Estimates, from a fitted model

# ML-estimated linear thermal expansion coefficient [10⁻⁶/K]; ML-estimated hardness [HV]; ML-estimated volume per atom [Å³]; ML-estimated thermal conductivity λ [W m⁻¹ K⁻¹]
K0.83Ba0.17 is 57, 15.1, 75.5, 44
Au0.18Ru0.82 is 7.4, 332, 14.24, 60